Tl(0001) on a Sr-terminated SrSnO3(010) substrate was studied in ML-r²SCAN+rVV10 (remark: this method failed a lab check), where its work of adhesion W_ad (at most 2γ_metal) equals 0.58 J/m².